Estimated by a model fitted to DFT

1. rutile GeO$_2$ (P4$_2$/mnm), nearest-neighbor $\mathrm{V_{O}}$–$\mathrm{Zn_{Ge}}$ pair: ML-HSE06 binding energy (positive if they attract) (Zn_Ge(-1) + v_O(+2) → Zn_Ge–v_O(+1)) 1.75 eV